Machine-learning estimates, not calculations

Within surrogate HSE06, a complex of a single Ge atom replacing B and one Ag atom in place of a host B atom at nearest-neighbour separation in cubic BN (remark: shallow levels aren't counted) is found to have a +1/0 ionization level above the VBM of 0.97 eV.
Substitutional Ba on the Hf site adjacent to the P-on-O substitution in monoclinic HfO2 [P21/c] was studied in ML-estimated HSE06, where its binding energy (positive if they attract) (Ba_Hf(0) + P_O(+5) → Ba_Hf–P_O(+5)) equals 3.99 eV.
Within ML-predicted HSE06, a complex of O occupying one C site and Ge substituting for C at nearest-neighbour separation in 4H-SiC [P63mc] (remark: shallow levels aren't counted) is found to have a ε(+2/0) above the valence band maximum of 1.91 eV.
Within surrogate HSE06, a H interstitial beside La on the Si site in β-Si3N4 is found to have a reaction energy gain for La_Si(0) + H_i(+1) → La_Si–H_i(+1) of 0.87 eV.